| formula | method | remark | unrelaxed interfacial separation energy per unit area [J/m²] |
|---|---|---|---|
| GaZr gate on a-Al2O3 | ML-DFT (r2SCAN) | a learned potential made the glass | 1.7 |